Properties predicted by machine learning for materials that may not exist.

ML-r²SCAN gives Cs₂BaSiO₄ (space group P2₁/c, monoclinic) (temperature: 300) an isotope-pure κ_ph at room temperature, averaged over directions (BTE, r2SCAN) of 0.59 W m⁻¹ K⁻¹.
ML-r²SCAN gives C₁₆H₁₅ (space group P1̄, triclinic) (at 300 kelvin) an isotopically pure lattice thermal conductivity of 1.88 W m⁻¹ K⁻¹.
ML-r²SCAN predicts that Ca₂SrSi₆O₁₂N₂ (space group P3̄, trigonal) (at 300 kelvin) has an isotopically pure lattice thermal conductivity of 2.41 W m⁻¹ K⁻¹.
ML-r²SCAN gives Be₃Ga₂S₆ (space group R3, rhombohedral) an isotope-pure κ_ph at room temperature, averaged over directions (BTE, r2SCAN) of 17.2 W m⁻¹ K⁻¹.
ML-r2SCAN+rVV10 predicts that NiGa₂Se₄ (space group P1, triclinic) (at 300 kelvin) has an isotopically pure lattice thermal conductivity of 5.2 W m⁻¹ K⁻¹.
ML-r²SCAN predicts that RaMg₂As₂ (space group P3̄m1, trigonal) has an isotope-pure κ_ph at room temperature, averaged over directions (BTE, r2SCAN) of 5.4 W m⁻¹ K⁻¹.
ML-r2SCAN+rVV10 gives Cs₆AlSb₃ (space group P2₁/m, monoclinic) an isotope-pure κ_ph at room temperature, averaged over directions (BTE, r2SCAN) of 0.36 W m⁻¹ K⁻¹.
ML-r²SCAN predicts that LiHo₃GeS₇ (space group P6₃, hexagonal) (at 300 kelvin) has an isotopically pure lattice thermal conductivity of 1.78 W m⁻¹ K⁻¹.
ML-r2SCAN+rVV10 predicts that Zn2P2Se6 (space group C2/m) (at 300 K) has an isotopically pure lattice thermal conductivity of 1.22 W m⁻¹ K⁻¹.
ML-r2SCAN+rVV10 gives MgBeTe2 (space group I-42d) an isotope-pure κ_ph at room temperature, averaged over directions (BTE, r2SCAN) of 17.0 W m⁻¹ K⁻¹.
ML-r²SCAN gives Mg₃Bi₂ (space group I4̄2d, tetragonal) (temperature: 300) an isotope-pure κ_ph at room temperature, averaged over directions (BTE, r2SCAN) of 2.03 W m⁻¹ K⁻¹.
ML-r²SCAN gives Be2Y2O5 (space group Cm) (temperature: 300) an isotope-pure κ_ph at room temperature, averaged over directions (BTE, r2SCAN) of 3.5 W m⁻¹ K⁻¹.
ML-r²SCAN gives Ba3NiPt2O8 (space group P-3) (at 300 K) an isotopically pure lattice thermal conductivity of 2.43 W m⁻¹ K⁻¹.
ML-r²SCAN gives RbBa₂BiF₈ (space group I4/mmm, tetragonal) an isotope-pure κ_ph at room temperature, averaged over directions (BTE, r2SCAN) of 1.85 W m⁻¹ K⁻¹.
ML-r2SCAN+U gives MgFe4V2O12 (space group R3) (at 300 K) an isotopically pure lattice thermal conductivity of 4.4 W m⁻¹ K⁻¹.
ML-r²SCAN gives La₃ScS₆ (space group Pnnm, orthorhombic) (at 300 kelvin) an isotopically pure lattice thermal conductivity of 2.01 W m⁻¹ K⁻¹.